Learned estimates of DFT results (not calculations)

With ML-r²SCAN, we obtain for PtB2 in P6_3/mmc an absorptance averaged over the solar spectrum in the opaque limit of 44 %. With ML-r²SCAN, we obtain for HfTiO6 in P1 a B of 85 GPa. With ML-r²SCAN, we obtain for NaEuRuH6 in F-43m a DFT+SOC formation energy of -0.5 eV per atom. Calculations on RaAlTaO6 in P-31c (temperature: 300 K) with ML-r²SCAN yield a percentage contribution of four-phonon processes to the scattering of heat-carrying phonons of 8. With ML-r2SCAN+rVV10 shifted to the HSE06 gap, we obtain for K4HBrCl2 in P2/m an optical absorption edge at 10 μm⁻¹ (direct transitions only) of 5.5 eV. With ML-r2SCAN with HSE06 band edges, we obtain for Ti3Pd5 on GaN(000-1) (remark: this method failed a lab check) a p-type Schottky barrier height of 2.4 eV. With ML-PBEsol+U, we obtain for Ca5Ga6O14 in C2 an index of refraction (n) of 1.8. With ML-r2SCAN+rVV10, we obtain for La3ScTe4 in Cmmm a N(E_F) including spin-orbit coupling of 0.7 per eV per atom.